Estimated by a model fitted to DFT

ML-estimated r²SCAN+rVV10 run on film of R3̄m RbSmS₂(0001) on Pnnm CaBr₂(100) finished: interfacial work of separation = 0.23 J/m^2
ML-estimated r²SCAN+rVV10 run on film of P3̄m1 Ta₂C(0001) on Im3̄m K(100) finished: interfacial work of separation = 0.98 J/m^2
ML-estimated r²SCAN+rVV10 run on R-3m KPrTe2(0001) on P4/nmm LaOF(101) finished: interfacial work of separation = 0.31 J/m^2
ML-estimated r²SCAN+rVV10 run on film of I4̄ ZnIn₂Se₄(100) on Pm3̄m SrTiO₃(100) finished: interfacial work of separation = 0.3 J/m^2